Estimates from a network trained on simulations for materials that may not exist.

Compound  Symmetry  Functional  Longitudinal sound speed [km/s]
Ni3PdSc2Si2  P3m1, No. 156  ML-DFT-r2SCAN  6.28
AlSnZn6  Pna2_1, No. 33  ML-DFT-r2SCAN  3.96
BaC2FeO6  P-1, No. 2  ML-r2SCAN+U  5.16
Mn3NiN (manganese nickel nitride)  Pm-3m, No. 221  ML-DFT-r2SCAN  6.07
BaZnGa  P-6m2  ML-DFT-r2SCAN  3.21
MnO2Zr4  R-3m, No. 166  ML-DFT-r2SCAN  6.11
AuLa3Ni8  R3m, No. 160  ML-DFT-r2SCAN  4.18
Al3BaCo8Ge6Y8  P6/mmm, No. 191  ML-DFT-r2SCAN  4.90
Ni7Pt  P-6m2  ML-DFT-r2SCAN  5.40
CoCu6Fe2ZnZr  P4/mmm, No. 123  ML-DFT-r2SCAN  5.04
Pd5Sn2  P4/mmm, No. 123  ML-DFT-r2SCAN  4.41
O2PS2Sc  Pc, No. 7  ML-r2SCAN+rVV10  4.86